Estimates, from a fitted model

Columns: ML-estimated volume per atom [Å³]; ML-estimated Young's modulus [GPa]; ML-estimated formation enthalpy [eV/atom]; ML-estimated Debye θ [K]
Cs2Li2GeS4 | 26.7, 29, -1.31, 207
Zn2OsS6 (zinc osmium sulfide) | 18.62, 80, -0.53, 303
Ti2CRh6 | 13.21, 280, -0.59, 379
Rb2PtI4 (rubidium platinum iodide) | 44.7, 14, -1.08, 104
Al12Au17 intermetallic | 16.47, 110, -0.39, 220
Cs2Ta6Sn18Pb intermetallic | 25.9, 80, -0.14, 193
Dy3InAg6S9 (dysprosium indium silver sulfide) | 21.5, 58, -1.07, 215
MoH4Cl2O4 | 13.66, 24, -1.20, 243
NaHgVO4 (sodium mercury vanadium oxide) | 13.76, 65, -1.84, 279
HoCuBi2 intermetallic | 24.1, 65, -0.52, 165
W2P2H2CO14 | 12.64, 55, -1.96, 320
Li2MnCuC6N6 | 15.61, 34, -0.02, 292
RbMn(SeO3)2 (No. 186) | 15.86, 46, -1.46, 267
FeS0.94O0.06 | 15.63, 90, -0.55, 305
Ga4TePbSe9 | 26.6, 44, -0.55, 195
Tb4Te3Si2O7 | 16.99, 110, -2.95, 310
La2SnPt intermetallic | 28.0, 71, -0.99, 191
Cc NaCaBe2Au2O6F | 12.24, 100, -1.94, 340
SmNaP2O7 | 12.94, 90, -2.98, 427
HfH5C5Br3 | 16.04, 16, -0.32, 174
Ce7P12Pd17 (No. 12) | 17.18, 120, -1.01, 249
Y3B2HS3O5 | 16.02, 75, -2.66, 342
CrC5Te0.15S0.85O7 | 16.04, 29, -1.09, 303
CeMgCuP2 (cerium magnesium copper phosphide) | 20.0, 110, -1.04, 340